Machine-learning estimates, not calculations

When Y3Ge5 (011) [Fdd2] grown on LaCd (100) [Pm-3m] is calculated with surrogate r2SCAN+rVV10, the ideal work of separation is 2.82 J m-2.